Surrogate-model predictions

ML-r²SCAN+rVV10 predicts that a film of CoAl(110) on RhSi(110) (remark: this method has passed no lab check, and failed one on pairs that react) has a work of separation of 3.34 J/m².
ML-r²SCAN+rVV10 predicts that P6₃/mmc Co(101̄0) deposited on P3̄m1 HfTe₂(0001) has a work of separation of 1.01 J/m².
ML-r²SCAN+rVV10 predicts that P4/mmm TaRu(111) deposited on R3̄m NaScO₂(101̄4) (remark: this method failed a lab check: work of separation) has a work of separation of 1.4 J/m².
ML-r²SCAN+rVV10 predicts that Fm3̄m Ir(100) deposited on Pnma LaYO₃(100) (remark: this method failed a lab check: work of separation) has a work of separation of 2.02 J/m².
ML-r²SCAN+rVV10 gives I41/amd Mo2N(001) on P-6m2 ZrTe(10-10) a work of separation of 1.34 J/m².
ML-r²SCAN+rVV10 predicts that a film of RuAl(110) on Ta₂O₅(111) (remark: this method failed a lab check: a work of adhesion's change between two substrates) has a work of separation of 1.42 J/m².
ML-r²SCAN+rVV10 predicts that Fm3̄m Au(110) deposited on Fm3̄m KI(100) (remark: this method failed a lab check: work of separation) has a work of separation of 0.55 J/m².
ML-r²SCAN+rVV10 gives a film of Ce(111) on ZrSiO₄(101) (remark: this method failed a lab check: a work of adhesion's change between two substrates) a work of separation of 2.06 J/m².
ML-r²SCAN+rVV10 predicts that Pm3̄m TbHg(110) deposited on I4̄2d CuAlTe₂(110) (remark: this method failed a lab check: work of separation) has a work of separation of 1.39 J/m².
ML-r²SCAN+rVV10 predicts that I4₁md TaAs(001) deposited on F4̄3m ErAuSn(110) (remark: this method failed a lab check: work of separation) has a work of separation of 3.1 J/m².
ML-r²SCAN+rVV10 gives P-6m2 WC(10-10) on I4/mmm Ba4As2O(001) (remark: this method failed a lab check: work of separation) a work of separation of 1.2 J/m².
ML-r²SCAN+rVV10 predicts that P6₃/mmc Co(101̄0) deposited on P6/mmm BaAg₅(0001) has a work of separation of 2.34 J/m².
ML-r²SCAN+rVV10 predicts that I41/a CaZnF4(112) on R-3m RbLaO2(0001) has a work of separation of 0.45 J/m².
ML-r²SCAN+rVV10 predicts that Fd3̄m C(110) deposited on I4₁/a SrMoO₄(112) has a work of separation of 0.9 J/m².
ML-r²SCAN+rVV10 predicts that I4₁/amd YPO₄(100) deposited on I4/mmm Th₂N₂Te(101) has a work of separation of 0.8 J/m².
ML-r²SCAN+rVV10 predicts that P6₃/mmc Hf(101̄0) deposited on Fd3̄m Si(111) (remark: this method failed a lab check: work of separation) has a work of separation of 3.66 J/m².
ML-r²SCAN+rVV10 gives Fd3̄m C(100) deposited on I4/mmm Bi₂O₂Te(103) a work of separation of 2.09 J/m².
ML-r²SCAN+rVV10 predicts that Fm3̄m Al(100) deposited on Fm3̄m K₂Pt(110) (remark: this method failed a lab check: work of separation) has a work of separation of 1.76 J/m².
ML-r²SCAN+rVV10 gives Pnma ZrGe(010) deposited on Pnma Sr₃GeO(010) (remark: this method failed a lab check: work of separation) a work of separation of 1.52 J/m².
ML-r²SCAN+rVV10 predicts that P6₃/mmc Ti₂AlN(0001) deposited on I4̄2m NiSi₃P₄(100) (remark: this method failed a lab check: work of separation) has a work of separation of 3.57 J/m².
ML-r²SCAN+rVV10 predicts that Fd-3m MgCu2(100) on Pca21 HfO2(100) (remark: this method failed a lab check: work of separation) has a work of separation of 1.56 J/m².
ML-r²SCAN+rVV10 predicts that P6₃/mmc Pm(0001) deposited on P6₃/mmc Hf(101̄1) has a work of separation of 2.67 J/m².
ML-r²SCAN+rVV10 gives I4/mcm Ir3Si(001) on P21/m NbSe3(001) a work of separation of 2.04 J/m².
ML-r²SCAN+rVV10 gives Fm3̄m Ag(111) deposited on Cmcm YGe₃(021) a work of separation of 1.71 J/m².
ML-r²SCAN+rVV10 gives I4/mmm Mn₂Au(103) deposited on Pmmn Cu₃Al(001) a work of separation of 2.75 J/m².
ML-r²SCAN+rVV10 gives P4/mbm Mo₃B₂(201) deposited on Pnma Pt₂Ge₃(100) a work of separation of 3.33 J/m².
ML-r²SCAN+rVV10 predicts that a film of TiAl(101) on ZnF₂(100) (remark: this method has passed no lab check, and failed one on pairs that react) has a work of separation of 2.08 J/m².
ML-r²SCAN+rVV10 gives Cmcm CrB(010) on Pnma ZrGe(001) a work of separation of 3.44 J/m².
ML-r²SCAN+rVV10 gives Pm-3m LaSn3(100) on Ibam Ba2ZnAs2(010) (remark: this method failed a lab check: work of separation) a work of separation of 1.08 J/m².
ML-r²SCAN+rVV10 gives 4H SiC(10-10) on P-31m CaSb2O6(11-20) a work of separation of 3.02 J/m².
ML-r²SCAN+rVV10 predicts that Pm3̄m YbHg(110) deposited on Cmcm CaAg(010) has a work of separation of 1.32 J/m².
ML-r²SCAN+rVV10 predicts that Fm3̄m VN(100) deposited on P3̄1c Ti₆O(0001) has a work of separation of 4.18 J/m².